Surrogate-model predictions

## Ga1 In1 O4 Zn1 (space group P2/m), tantalum–hafnium defect pair (Ta<sub>Ga</sub>–Hf<sub>In</sub>), an ordered alloy
ML-estimated DFT-HSE06 results
binding energy (positive if they attract) (Fermi level at mid-gap): -0.3 eV

## monoclinic HfO<sub>2</sub>, lithium–copper defect pair (Li<sub>i</sub>–Cu<sub>i</sub>)
surrogate DFT-HSE06 results
binding energy (positive if they attract) (Cu_i(+2) + Li_i(+1) → Cu_i–Li_i(+3)): -0.28 eV

## zinc-blende SiGe, sodium–silicon defect pair (Na<sub>i</sub>–Si<sub>Ge</sub>), an ordered alloy
estimated DFT-HSE06 results
binding energy (positive if they attract) (Fermi level at the valence band's top): 0.06 eV

## Hf1 O4 Si1 (space group I4<sub>1</sub>/amd), beryllium–beryllium defect pair (Be<sub>i</sub>–Be<sub>Hf</sub>)
estimated DFT-HSE06 results
binding energy (positive if they attract) (Be_Hf(0) + Be_i(+2) → Be_Hf–Be_i(+2)): 1.66 eV

## rutile SnO2, Re on Sn's site next to Sb on Sn's site
estimated DFT-HSE06 results
binding energy (positive if they attract) (between neutral defects): -0.27 eV

## β-Ga<sub>2</sub>O<sub>3</sub> (space group C2/m), gallium–yttrium defect pair (Ga<sub>i</sub>–Y<sub>Ga</sub>)
ML-predicted DFT-HSE06 results
binding energy (positive if they attract) (Fermi level at the host's own trapped hole's level): 0.31 eV

## diamond-cubic Ge (space group Fd-3m), Bi on Ge's site next to interstitial Li
ML-predicted DFT-HSE06 results
binding energy (positive if they attract) (Bi_Ge(+1) + Li_i(+1) → Bi_Ge–Li_i(+2)): -0.28 eV

## 4H-SiC (space group P6<sub>3</sub>mc), germanium–boron defect pair (Ge<sub>C</sub>–B<sub>Si</sub>)
ML-DFT-HSE06 results
binding energy (positive if they attract) (between neutral defects): 1.86 eV

## monoclinic ZrO<sub>2</sub>, copper–strontium defect pair (Cu<sub>i</sub>–Sr<sub>Zr</sub>)
surrogate DFT-HSE06 results
binding energy (positive if they attract) (between neutral defects): 5.59 eV

## sapphire (Al<sub>2</sub>O<sub>3</sub>), zirconium–selenium defect pair (Zr<sub>Al</sub>–Se<sub>O</sub>)
ML-estimated DFT-HSE06 results
binding energy (positive if they attract) (Se_O(0) + Zr_Al(-1) → Se_O–Zr_Al(-1)): 0.73 eV

## zinc-blende GaAs (space group F-43m), oxygen–yttrium defect pair (O<sub>i</sub>–Y<sub>Ga</sub>)
surrogate DFT-HSE06 results
binding energy (positive if they attract) (Y_Ga(0) + O_i(0) → Y_Ga–O_i(0)): 0.32 eV

## tetragonal SnO, lithium–indium defect pair (Li<sub>Sn</sub>–In<sub>Sn</sub>)
ML-DFT-HSE06 results
binding energy (positive if they attract) (In_Sn(-1) + Li_Sn(-1) → In_Sn–Li_Sn(-2)): -0.2 eV

## Hf1 O4 Zr1 (space group Pc), fluorine–boron defect pair (F<sub>O</sub>–B<sub>Zr</sub>), an ordered alloy
estimated DFT-HSE06 results
binding energy (positive if they attract) (B_Zr(0) + F_O(+1) → B_Zr–F_O(+1)): 0.56 eV

## β-Si3N4 (space group P63/m), Br on N's site next to C on Si's site
ML-predicted DFT-HSE06 results
binding energy (positive if they attract) (Br_N(0) + C_Si(-2) → Br_N–C_Si(-2)): 3.31 eV

## O4 Si1 Zr1 (space group I4<sub>1</sub>/amd), manganese–iron defect pair (Mn<sub>i</sub>–Fe<sub>Zr</sub>)
ML-estimated DFT-HSE06 results
binding energy (positive if they attract) (Fe_Zr(-1) + Mn_i(+3) → Fe_Zr–Mn_i(+2)): 2.22 eV

## cubic ZnS, oxygen–carbon defect pair (O<sub>i</sub>–C<sub>S</sub>)
ML-DFT-HSE06 results
binding energy (positive if they attract) (between neutral defects): 1.52 eV